Q: What does ML-r²SCAN+rVV10 give for aluminum (111) on a ruthenium dioxide (101) substrate (remark: this method failed a lab check)?
A: The work of separation is 3.49 J m⁻².